Surrogate-model predictions

θ-Al2O3, In_Al substitution paired with tantalum replacing an aluminum atom
functional: ML-estimated HSE06
binding energy for all-neutral constituents: 0.25 eV